# Learned estimates of DFT results for real and hypothetical materials

compound; space group; case; method; remark; result
Si0.14As0.33Te0.53 glass; -; -; ML-r²SCAN+D3; a learned potential made the glass; estimated gap without tail states 1.15 eV
V2Ta4C; Fd-3m, cubic; point defect v_Ta^×, Ta-rich regime; ML-r2SCAN meta-GGA; -; defect formation enthalpy ΔHf 3.85 eV
BaSn2S2; P-3m1; -; ML-r²SCAN+rVV10; -; heat of formation -1.10 eV atom⁻¹
ZnBa2Si2; C2/m, monoclinic; -; ML-r2SCAN meta-GGA; -; bulk modulus K 38.9 GPa